Surrogate-model predictions

theta-Al2O3 (space group C2/m, monoclinic), complex formed by potassium substituting for aluminum and hafnium substituting for aluminum | ML-estimated hybrid DFT (HSE06) | binding energy (positive if they attract) (Fermi level at the valence band's top) -0.34 eV
4H-SiC, complex formed by selenium substituting for silicon and boron substituting for carbon | ML-predicted hybrid DFT (HSE06) | binding energy (positive if they attract) (Fermi level at the valence band's top) 1.44 eV
HfO2 (space group Pca2_1, orthorhombic), complex formed by cobalt at an interstitial site and an oxygen vacancy | ML-predicted hybrid DFT (HSE06) | binding energy (positive if they attract) (v_O(+2) + Co_i(+2) → v_O–Co_i(+4)) -0.36 eV